Crystal & Symmetry & Theory & Plasma frequency [eV] \\
\hline
CaCoPdGe₂ & I4̄m2, #119 & ML-DFT (r2SCAN) & 3.30 \\
ZrS & P4/nmm, #129 & ML-r²SCAN+rVV10 & 5.47 \\
CaPtIr₂Al₄ & R3̄m, #166 & ML-DFT (r2SCAN) & 4.47 \\
Sc₄CoZn₃ & P4/mmm, #123 & ML-DFT (r2SCAN) & 3.87 \\
Pt₆CuIn & P4/mmm, #123 & ML-DFT (r2SCAN) & 5.73 \\
BaY₄Sc₅FeSi₃ & Pm3̄m, #221 & ML-DFT (r2SCAN) & 2.08 \\
La₄GaTe₃ & P2/c, #13 & ML-r²SCAN+rVV10 & 2.51 \\
Sc2CdGe2 & Ibam & ML-DFT (r2SCAN) & 1.98 \\
Sr₂Au₄Ga₃B & Fm3̄m, #225 & ML-DFT (r2SCAN) & 4.74 \\
Sr₂Cu₂AsP & P6̄m2, #187 & ML-DFT (r2SCAN) & 0.78 \\
La₂ZrNb₄Si₃ & P4̄m2, #115 & ML-DFT (r2SCAN) & 3.01 \\
Mn4Cr3Fe2Sn3N3 & P4/mmm & ML-DFT (r2SCAN) & 2.71 \\